It is known that Hf5InSi2.97Ge0.03 [#193] has an ML-estimated lattice parameter c of 3.64 Å.